Estimates, from a fitted model

For each compound: ML-estimated bandgap [electronvolts]; ML-estimated tensile modulus [GPa]; ML-estimated thermal conductivity [W/m·K]; ML-estimated low-frequency dielectric constant
Cu3Ce0.98Ge0.02Se4 | 0.85 59 1.86 13.8
Li1.12Na0.88Gd2Sb2O9 | 4.33 158 2.11 16.7
Cd0.71Mg0.29Te | 2.06 35.9 2.03 9.3
BiKP2Te6 | 0.73 23.9 0.61 23.3
Ag2GeTeS6 | 2.01 31.8 0.56 12.2
Hg3AsSe4I0.85Cl0.15 | 2.14 32.6 0.320 21.6
Cs1.98K0.02AgBiBr6 | 2.14 23.1 0.354 13.0
CuBiSe0.49S0.51O | 0.94 88 0.85 100
BaBiBrO5 | 3.58 52 0.96 14.8
CsZn4Al0.45In4.55Te12 | 1.66 37.5 0.95 11.1
BaCu2O3 | 1.14 101 3.97 12.3
GaAg2BiTe4 | 0.41 38.3 0.494 31.2
Se3Bi2S0.12O1.88 | 1.10 41.7 0.69 51
O8SbTi2Tm | 3.44 193 2.49 21.4
In2As0.1P0.9AgSe2 | 1.15 49.6 1.11 11.2
Bi2Te2.7O0.3 | 0.23 49.7 0.94 123
Rb0.43K1.57HBrO | 5.00 21.4 1.03 6.1
Tl2S3 (dithallium trisulfide) | 1.67 26.1 0.74 23.8
Cu3LiS4Sn | 1.50 64 2.01 9.7
AlZnSbSe | 1.76 75 6.7 10.9
Au0.52La0.48GaO [P6mm, #183] | 1.10 100 6.5 22.3
Fe0.98Cd0.02Cl2 | 3.78 35.9 2.60 5.6
Al0.77In0.23Sb0.3As0.7 | 1.66 85 6.6 11.9
Ni0.1Li0.9SbSe2 | 0.78 39.5 0.89 43.9
Sr2Bi0.08Sb1.92Se3O2 | 1.57 51 0.95 42.5
Cd0.43Ba0.57Se | 2.39 51 0.81 13.0
BiS0.3Se0.7I | 1.31 29.8 0.58 39.4
Be2SiS0.8O3.2 | 6.70 196 13.1 5.9
Ge0.9Ni0.1O2 | 4.18 136 8.4 8.8
Br3Gd3S6W | 2.08 53 0.94 14.7
MnIrS3 | 1.08 122 4.47 16.5
InNb2RbS10 | 1.84 31.0 1.08 9.5